an ML model of the study of a defect (r2SCAN, against HSE06's band edges) gives Al_i in HfSi7O16 (P3121) (remark: further charges may be stable) a mid-gap defect formation energy in the most favourable chemical-potential limit of 2.4 eV.